compound & space group & functional & result \\
\hline
CdF₈K₃Tl₃ & No. 166 & ML-HSE06 & ε_inf 2.55 \\
GaMg₂N₁₂Ti₉ & No. 164 & ML-r2SCAN & estimated band gap 0.00 eV \\